Machine-learning estimates, not calculations

formula	space group	system	functional	remark	result
HfO4Zr	#7	interstitial Fe atom next to an Al atom occupying a Hf lattice site, ordered alloy structure	estimated HSE06 hybrid DFT	shallow levels aren't counted	trap level Et − Ev (−2/−3) 5.43 eV
zircon-type HfO4Si	-	interstitial Cu atom next to an interstitial Co atom	surrogate HSE06 hybrid DFT	shallow levels aren't counted	trap level Et − Ev (0/−1) 6.03 eV
anatase O2Ti	#141	interstitial Na atom next to an In atom occupying a Ti lattice site	surrogate HSE06 hybrid DFT	shallow levels aren't counted	trap level Et − Ev (+1/0) 0.73 eV
4H-CSi	-	Sn atom occupying a C lattice site next to a Pt atom occupying a C lattice site	ML-HSE06 hybrid DFT	shallow levels aren't counted	trap level Et − Ev (+1/0) 1.58 eV
zincblende AsGa	-	interstitial O atom next to a Cl atom occupying an As lattice site	ML-HSE06 hybrid DFT	shallow levels aren't counted	trap level Et − Ev (+2/0) 0.92 eV
m-HfO2	-	S atom occupying an O lattice site next to an Ag atom occupying a Hf lattice site	ML-HSE06 hybrid DFT	shallow levels aren't counted	trap level Et − Ev (+5/+3) 1.07 eV
wurtzite ZnO	P63mc	Ge on Zn's site next to interstitial Zn	surrogate HSE06 hybrid DFT	shallow levels aren't counted	trap level Et − Ev (+4/+2) 1.16 eV
diamond cubic Si	-	interstitial Fe atom next to an interstitial Cr atom	ML-estimated HSE06 hybrid DFT	shallow levels aren't counted	trap level Et − Ev (+2/+1) 0.43 eV
argutite (GeO2)	-	interstitial Na atom next to a W atom occupying a Ge lattice site	surrogate HSE06 hybrid DFT	shallow levels aren't counted	trap level Et − Ev (+2/+1) 2.81 eV
InGaZnO4	P2/m	Ga on Zn's site next to W on In's site, an ordered alloy	surrogate HSE06 hybrid DFT	shallow levels aren't counted	trap level Et − Ev (+3/+2) 2.31 eV
alpha-Al2O3	R-3c	Ti on Al's site next to interstitial Fe	ML-predicted HSE06 hybrid DFT	shallow levels aren't counted	trap level Et − Ev (+1/0) 4.84 eV
β-N4Si3	-	interstitial O atom next to a N vacancy defect	ML-estimated HSE06 hybrid DFT	shallow levels aren't counted	trap level Et − Ev (+2/+1) 0.18 eV
bixbyite O3Y2	-	interstitial Ni atom next to a F atom occupying an O lattice site	ML-predicted HSE06 hybrid DFT	shallow levels aren't counted	trap level Et − Ev (−1/−2) 5.55 eV
wurtzite AlN	P63mc	interstitial Fe next to interstitial Li	ML-predicted HSE06 hybrid DFT	shallow levels aren't counted	trap level Et − Ev (+1/−1) 5.26 eV
2H-Se2W	-	interstitial Mn atom next to a Cd atom occupying a W lattice site	ML-estimated HSE06 hybrid DFT	shallow levels aren't counted	trap level Et − Ev (0/−1) 1.26 eV
alpha-quartz SiO2	P3221	Al on Si's site next to interstitial C	ML-predicted HSE06 hybrid DFT	shallow levels aren't counted	trap level Et − Ev (−1/−3) 6.54 eV
A-La2O3	-	Sr atom occupying a La lattice site next to a C atom occupying an O lattice site	ML-predicted HSE06 hybrid DFT	shallow levels aren't counted	trap level Et − Ev (+1/0) 3.21 eV
monoclinic O2Zr	#14	P atom occupying a Zr lattice site next to a Nb atom occupying a Zr lattice site	surrogate HSE06 hybrid DFT	shallow levels aren't counted	trap level Et − Ev (+3/+2) 0.23 eV
zinc-blende ZnS	F-43m	Ge on Zn's site next to In on Zn's site	ML-HSE06 hybrid DFT	shallow levels aren't counted	trap level Et − Ev (+1/0) 3.15 eV
beta-Ga2O3	-	interstitial O next to a Li atom occupying a Ga lattice site	estimated HSE06 hybrid DFT	shallow levels aren't counted	trap level Et − Ev (+2/+1) 0.85 eV
antiferrodistortive O3SrTi	-	La atom occupying a Sr lattice site next to a Ga atom occupying a Sr lattice site	ML-predicted HSE06 hybrid DFT	shallow levels aren't counted	trap level Et − Ev (+2/0) 3.16 eV
diamond-cubic Ge	Fd-3m	vanadium (V, which isn't a vacancy) on Ge's site next to interstitial Cu	ML-predicted HSE06 hybrid DFT	shallow levels aren't counted	trap level Et − Ev (+2/0) 0.05 eV
zinc-blende SiGe	F-43m	Zn on Ge's site next to a vacancy of Ge, an ordered alloy	surrogate HSE06 hybrid DFT	shallow levels aren't counted	trap level Et − Ev (−2/−3) 1.01 eV
C	#227	Si at a substitutional site next to Se at a substitutional site	ML-HSE06 hybrid DFT	shallow levels aren't counted	trap level Et − Ev (+2/+1) 2.54 eV